Na3SnI7 [Cm] by ML-r2SCAN+rVV10 → bulk modulus 12 GPa
C9H14N4O4 [P-1] by ML-r2SCAN+rVV10 → bulk modulus 16 GPa
Ti4CoGa [P4/mcc] by ML-PBEsol → bulk modulus 137 GPa
AlPaO4 [P-1] by ML-r2SCAN → bulk modulus 203 GPa
tetragonal Ba4Zn4Co [I4/mmm] by ML-r2SCAN → bulk modulus 22 GPa
Nb3Y3N5 [C2/m] by ML-r2SCAN → bulk modulus 201 GPa
trigonal RbClO4 [P31] by ML-r2SCAN → bulk modulus 16 GPa
cubic LiGaCr4S8 [F-43m] by ML-r2SCAN → bulk modulus 82 GPa
monoclinic BiAuP2S6 [C2/c] by ML-r2SCAN → bulk modulus 20 GPa
tetragonal La5AsTe4 [I4/m] by ML-r2SCAN+rVV10 → bulk modulus 62 GPa
LiSMnO4 [Pbcm] by ML-r2SCAN+U → bulk modulus 77 GPa
tetragonal Cu2PbI4 [I-42m] by ML-r2SCAN+rVV10 → bulk modulus 24 GPa
monoclinic Zr2Tc2C3 [C2/m] by ML-r2SCAN → bulk modulus 224 GPa
hexagonal Y3CuAu2In3 [P-62m] by ML-r2SCAN → bulk modulus 90 GPa
rhombohedral NiPd3As8 [R-3] by ML-r2SCAN → bulk modulus 124 GPa
orthorhombic SrInH3CCl5 [Cmcm] by ML-r2SCAN → bulk modulus 17 GPa
tetragonal ScMn3As2 [I4mm] by ML-r2SCAN+rVV10 → bulk modulus 76 GPa
monoclinic La2Al6Zn2Ni7Rh7 [C2/m] by ML-r2SCAN → bulk modulus 152 GPa
tetragonal Pt3Be2Zn [P4/mmm] by ML-r2SCAN → bulk modulus 215 GPa
orthorhombic CaCu12Ag3 [Pmmn] by ML-r2SCAN → bulk modulus 118 GPa
cubic MnBi3 [Im-3] by ML-r2SCAN+rVV10 → bulk modulus 42 GPa
rhombohedral Zn6InGa2P3N12 [R3] by ML-r2SCAN → bulk modulus 186 GPa
orthorhombic La8Ga3O9 [Cmm2] by ML-r2SCAN → bulk modulus 92 GPa
hexagonal BeNiO3 [P63/mmc] by ML-r2SCAN+U → bulk modulus 166 GPa